According to ML-r2SCAN, ordered Ga0.75Al1.25O3 (space group P-1) has an E_form of -2.85 eV atom⁻¹.

At the ML-r2SCAN level, amorphous Si59Ca21Y15Mo5 oxide (remark: a learned potential made the glass) shows a static k value of 8.2.

At the ML-r²SCAN+rVV10 level, the (01-11) surface plane of Ge2Sb2S5 (space group P-3m1) shows a surface energy per unit area of 0.28 J m-2.

According to ML-r²SCAN on a learned potential's paths, migration of the Ag vacancy in Ag2ZnGeSe4 (space group I-4) (ion charge: 1, path: the easiest) has an E_mig of 0.56 eV.